Predictions of a model fitted to DFT (not calculations):

At the ML-r²SCAN+U+rVV10 level, the CuFeF6(100) surface (Fm-3m, no. 225) (from the bulk band edges) shows an E_vac − E_VBM of 9.82 eV. At the ML-r²SCAN level, La5Ge3F (I4/mcm, no. 140) shows a shear elastic modulus of 30.4 GPa. At the ML-r²SCAN with HSE06 band edges level, interstitial Lu in ZnLu2O4 (Fd-3m) (in the growth that favours it most) (remark: further charges may be stable) shows a formation energy with the Fermi level at midgap of 1.12 eV. At the ML-r²SCAN+rVV10 level, a VH2(110) (Fm-3m)/InVO4(112) (Cmcm) junction (remark: this method failed a lab check) shows an interface separation energy of 1.69 J m⁻². According to ML-r²SCAN, ZrCr2 in contact with ZnS(110) has a specific interfacial energy of -0.15 J m⁻². At the ML-r²SCAN level, Y36Pa5Sb15Te5O15 (P4mm, no. 99) shows an intraband plasma frequency of 1.64 eV. According to ML-r²SCAN, Sr2Rh4InSb3 (P-4m2) has a bulk modulus K of 103 GPa. At the ML-PBEsol level, Ga2Sb3Pd13 (P2/m) shows a ρ(300 K) of 23.8 μΩ-cm.